Rough figures, taken from calculations and perturbed at random.

We report the approximate HSE (0/-1) charge transition level above the VBM for the O interstitial adjacent to Zn on a lattice site (O_i–Zn_Si) in diamond cubic Si (Fd-3m, #227) as about 0.4 eV.
The approximate r²SCAN value of the (0/-2) charge transition level above the VBM for a Sn vacancy adjacent to a Ta-on-Sn substitution (VSn–TaSn) in tetragonal rutile SnO2 (remark: the host may rearrange around Ta_Sn–v_Sn(0); Ta_Sn–v_Sn can rearrange into a lower defect) is about 1.13 eV.
System: B on Si's site next to Ga on Si's site in alpha-quartz SiO2 (P3221) (remark: the host may rearrange around B_Si–Ga_Si(0)); functional: approximate r²SCAN; (0/-1) charge transition level above the VBM: 0.80 eV.
Within the approximate HSE approximation, the (+2/+1) charge transition level above the VBM for Ca on Al's site next to Ca on Al's site in α-Al2O3 (R-3c) (remark: the host may rearrange around Ca_Al–Ca_Al(+2); the host may rearrange around Ca_Al–Ca_Al(+1)) takes the value 0.3 eV.
